Within ML-DFT-r2SCAN, NH4Li2Be2F7 in P-1 is found to have an estimated band-gap energy of 7.67 eV.